Surrogate-model predictions

When the vacancy-In pair (V<sub>O</sub>–In<sub>Hf</sub>) in ferroelectric orthorhombic HfO<sub>2</sub> is calculated with estimated HSE06 hybrid DFT (remark: shallow levels aren't counted), the charge-state transition level (-1/+1) referenced to the VBM is 3.77 eV.
We ran surrogate HSE06 hybrid DFT on the Fe-Sb pair (Fe<sub>i</sub>–Sb<sub>Si</sub>) in 4H-SiC (remark: shallow levels aren't counted) and found that its charge-state transition level (+1/+2) referenced to the VBM is 1.48 eV.
We ran estimated HSE06 hybrid DFT on the Cl-B pair (Cl<sub>O</sub>–B<sub>Al</sub>) in θ-Al<sub>2</sub>O<sub>3</sub> (C2/m) (remark: shallow levels aren't counted) and found that its charge-state transition level (-1/+1) referenced to the VBM is 6.09 eV.
We ran ML-predicted HSE06 hybrid DFT on P on Ga's site next to interstitial Ga in wurtzite GaN (P63mc) (remark: shallow levels aren't counted) and found that its charge-state transition level (+3/+5) referenced to the VBM is 0.68 eV.